Estimates, from a fitted model

Columns: ML-estimated enthalpy of formation [eV/atom]; ML-estimated atomic volume [Å³ per atom]; ML-estimated Debye temperature θ_D [K]; ML-estimated highest phonon frequency ω_max [cm⁻¹]; ML-estimated melting point [K]
aluminum telluride Al2Te -0.29, 26, 266, 370, 1176
silver hydride AgH 0.19, 11.3, 233, 1050, 696
Sr3B3Pb2ClO9 -2.59, 15.2, 306, 1336, 1438
silver europium chloride AgEuCl4 -1.81, 25, 166, 278, 801
K3Co2SbO6 (space group C2/m) -1.68, 14.3, 361, 633, 1429
O3Sn -1.18, 12.4, 402, 931, 1234
Ge3O4 (space group P42/mbc) -1.65, 13.7, 373, 766, 1059
SrMo3H2O8 -2.06, 10.9, 456, 1644, 1324
yttrium rhodium oxide YRhO3 (space group Pnma) -2.50, 11.3, 473, 644, 2056
C3N2 0.41, 11.4, 447, 1965, 573
TaInNi2 -0.26, 14.3, 241, 197, 1714
KSiAg8HO7 -0.87, 15.2, 194, 1201, 932
HPt 0.09, 8.8, 262, 739, 1032
Fe(HS)2 (space group P-3m1) -0.36, 14.4, 291, 2433, 812
scandium hydride ScH3 -0.52, 7.7, 708, 1573, 1218
potassium aluminum thallium fluoride K3Al3TlF13 -3.45, 13.9, 360, 634, 969
ZnSe6O13 -0.94, 14.2, 269, 882, 685
copper tin oxide Cu3Sn9O20 -1.68, 11.9, 454, 755, 1668
BaO14Re8 -1.66, 11.6, 413, 719, 1797
Hf-Mo compound Hf2Mo -0.13, 19.9, 218, 192, 2137
HfS2Cl12 -0.87, 28, 151, 539, 388
Cu2SO3 -0.92, 12.9, 291, 930, 869
Mg-Bi compound MgBi -0.27, 29, 159, 188, 745
PrBr2F -3.03, 25, 192, 323, 1021